Estimated by a model fitted to DFT

| Formula | Theory | Remark | Work of separation [J/m²] |
|---|---|---|---|
| CrB-type nickel monoboride (111)/fcc gold(110) junction | estimated r2SCAN+rVV10 | - | 2.5 |
| anti-ThCr2Si2-type Gd2BiO2(001)/tetragonal lanthanum copper oxyselenide (102) junction | estimated r2SCAN+rVV10 | this method failed a lab check: work of separation | 1.6 |
| fcc copper(111)/wurtzite copper(I) iodide (0001)B junction | estimated r2SCAN+rVV10 | this method failed a lab check: work of separation | 0.9 |
| tetragonal iron platinum (001)/cubic LaPt2(111) junction | estimated r2SCAN+rVV10 | - | 3.5 |